cubic Mg₂Si(110)/cubic Ge(110), coincidence cell 2 by ML-r²SCAN+rVV10 with HSE06 band edges => band offset VBM(Mg₂Si) − VBM(Ge) -0.4 eV
AuAlTe2 (P42/m) by ML-r²SCAN+rVV10 => modulus of elasticity in shear 7 GPa